Surrogate-model predictions

At the ML-estimated r²SCAN+rVV10 level, Cu(111) (Fm3̄m) covered by TbZn(100) (Pm3̄m) shows a work of separation of 3 J/m². At the ML-estimated r²SCAN+rVV10 level, LuNbO₄(110) (C2/c) covered by InSb(110) (F4̄3m) shows a work of separation of 0.4 J/m². At the ML-estimated r²SCAN+rVV10 level, RbYS₂(0001) (R3̄m) covered by Zr₅Al₃C(0001) (P6₃/mcm) (remark: this method failed a lab check: work of separation) shows a work of separation of 0.6 J/m². According to ML-estimated r²SCAN+rVV10, Nb₃B₂(100) (P4/mbm) covered by Tc(101̄1) (P6₃/mmc) has a work of separation of 5.3 J/m². According to ML-estimated r²SCAN+rVV10, TaS₂(0001) (P6₃/mmc) covered by Nb₂AlC(0001) (P6₃/mmc) has a work of separation of 3 J/m². According to ML-estimated r²SCAN+rVV10, SnS(100) (Pnma) covered by TmNiSb(110) (F4̄3m) has a work of separation of 1.2 J/m². According to ML-estimated r²SCAN+rVV10, Fd-3m YIr2(111) on Im-3m Mo(110) has a work of separation of 4.2 J/m². At the ML-estimated r²SCAN+rVV10 level, YMg(100) (Pm3̄m) covered by NbP(001) (I4₁md) shows a work of separation of 3.1 J/m². At the ML-estimated r²SCAN+rVV10 level, Pd₂B(010) (Pnnm) covered by CuAl(001) (C2/m) shows a work of separation of 2.8 J/m². At the ML-estimated r²SCAN+rVV10 level, Hf(0001) (P6₃/mmc) covered by W(100) (Im3̄m) shows a work of separation of 5.5 J/m². At the ML-estimated r²SCAN+rVV10 level, Ag₂F(101̄0) (P3̄m1) covered by NbAu₂(112̄0) (P6/mmm) shows a work of separation of 2.3 J/m². According to ML-estimated r²SCAN+rVV10, P3112 V6C5(0001) on Pm-3m HoTl(111) has a work of separation of 3.5 J/m². According to ML-estimated r²SCAN+rVV10, La₂Sn₂O₇(100) (Fd3̄m) covered by PdCu₃(100) (Pm3̄m) (remark: this method failed a lab check: work of separation) has a work of separation of 1.5 J/m². At the ML-estimated r²SCAN+rVV10 level, YCu₅(112̄1) (P6/mmm) covered by Al(111) (Fm3̄m) shows a work of separation of 2.9 J/m². According to ML-estimated r²SCAN+rVV10, BaZrO₃(100) (Pm3̄m) covered by OsP₂(101) (Pnnm) has a work of separation of 1.5 J/m². According to ML-estimated r²SCAN+rVV10, SmSF(001) (P4/nmm) covered by FeSi₂(010) (Cmce) has a work of separation of 0.9 J/m².